According to ML-r2SCAN meta-GGA, a HfNi/a-SiO₂ gate stack (remark: a learned potential made the glass; this method failed a lab check) has an effective gate work function φ_m,eff of 3.79 eV.

At the ML-r2SCAN meta-GGA level, a Bi₃Hf/a-ZrO₂ gate stack (remark: a learned potential made the glass; this method failed a lab check) shows an effective gate work function φ_m,eff of 3.89 eV.

At the ML-r2SCAN meta-GGA level, a Sc₃Mo/a-SiO₂ gate stack (remark: a learned potential made the glass; this method failed a lab check) shows an effective gate work function φ_m,eff of 3.29 eV.

According to ML-r2SCAN meta-GGA, a PdV/a-ZrO₂ gate stack, with 2 interfacial O atoms per nm² (remark: a learned potential made the glass; this method failed a lab check) has an effective gate work function φ_m,eff of 4.16 eV.

According to ML-r2SCAN meta-GGA, a La₃Au/a-ZrO₂ gate stack, with 2 interfacial O atoms per nm² (remark: a learned potential made the glass; this method failed a lab check) has an effective gate work function φ_m,eff of 3.51 eV.

According to ML-r2SCAN meta-GGA, an AgCo/a-ZrO₂ gate stack (remark: a learned potential made the glass; this method failed a lab check) has an effective gate work function φ_m,eff of 4.07 eV.

At the ML-r2SCAN meta-GGA level, largely disordered Tl3Ru on amorphous Al2O3 (remark: a learned potential made the glass; this method failed a lab check) shows an effective gate work function φ_m,eff of 3.86 eV.

At the ML-r2SCAN meta-GGA level, a ZrNb/a-ZrO₂ gate stack (remark: a learned potential made the glass; this method failed a lab check) shows an effective gate work function φ_m,eff of 3.76 eV.

According to ML-r2SCAN meta-GGA, crystalline Ta3WC4 on amorphous Al2O3 (remark: a learned potential made the glass; this method failed a lab check) has an effective gate work function φ_m,eff of 3.93 eV.

At the ML-r2SCAN meta-GGA level, a FePd/a-ZrO₂ gate stack, with 2 interfacial O atoms per nm² (remark: a learned potential made the glass; this method failed a lab check) shows an effective gate work function φ_m,eff of 4.74 eV.

According to ML-r2SCAN meta-GGA, a crystalline Al₃Ta/a-Al₂O₃ gate stack, with 4.5 interfacial O atoms per nm² (remark: a learned potential made the glass; this method failed a lab check) has an effective gate work function φ_m,eff of 3.62 eV.

At the ML-r2SCAN meta-GGA level, a Sr₃W/a-HfO₂ gate stack (remark: a learned potential made the glass; this method failed a lab check) shows an effective gate work function φ_m,eff of 3.25 eV.

According to ML-r2SCAN meta-GGA, TaBa on amorphous HfO2 (remark: a learned potential made the glass; this method failed a lab check) has an effective gate work function φ_m,eff of 3.26 eV.

According to ML-r2SCAN meta-GGA, a CdBa/a-HfO₂ gate stack (remark: a learned potential made the glass; this method failed a lab check) has an effective gate work function φ_m,eff of 3.25 eV.

According to ML-r2SCAN meta-GGA, a crystalline Nb₃ZrC₄/a-Al₂O₃ gate stack, with 4.5 interfacial O atoms per nm² (remark: a learned potential made the glass; this method failed a lab check) has an effective gate work function φ_m,eff of 4.04 eV.

According to ML-r2SCAN meta-GGA, a crystalline HfAlN₂/a-HfSiO₄ gate stack (remark: a learned potential made the glass; this method failed a lab check) has an effective gate work function φ_m,eff of 3.83 eV.

According to ML-r2SCAN meta-GGA, largely disordered Hf3Ni on amorphous ZrO2 with 4.5 O/nm² between them (remark: a learned potential made the glass; this method failed a lab check) has an effective gate work function φ_m,eff of 3.57 eV.

At the ML-r2SCAN meta-GGA level, a Ta₃Hf/a-HfSiO₄ gate stack, with 4.5 interfacial O atoms per nm² (remark: a learned potential made the glass; this method failed a lab check) shows an effective gate work function φ_m,eff of 4.13 eV.

At the ML-r2SCAN meta-GGA level, a V₃Cr/a-ZrO₂ gate stack (remark: a learned potential made the glass; this method failed a lab check) shows an effective gate work function φ_m,eff of 3.93 eV.

According to ML-r2SCAN meta-GGA, a crystalline Mo₃Sr/a-HfO₂ gate stack, with 2 interfacial O atoms per nm² (remark: a learned potential made the glass; this method failed a lab check) has an effective gate work function φ_m,eff of 3.42 eV.

According to ML-r2SCAN meta-GGA, crystalline CuZn on amorphous Al2O3 with 4.5 O/nm² between them (remark: a learned potential made the glass; this method failed a lab check) has an effective gate work function φ_m,eff of 5.20 eV.

According to ML-r2SCAN meta-GGA, a crystalline NbRe/a-HfSiO₄ gate stack, with 7 interfacial O atoms per nm² (remark: a learned potential made the glass; this method failed a lab check) has an effective gate work function φ_m,eff of 4.65 eV.

At the ML-r2SCAN meta-GGA level, a W₃Ta/a-ZrO₂ gate stack, with 4.5 interfacial O atoms per nm² (remark: a learned potential made the glass; this method failed a lab check) shows an effective gate work function φ_m,eff of 4.09 eV.

At the ML-r2SCAN meta-GGA level, a ReRh/a-SiO₂ gate stack (remark: a learned potential made the glass; this method failed a lab check) shows an effective gate work function φ_m,eff of 4.47 eV.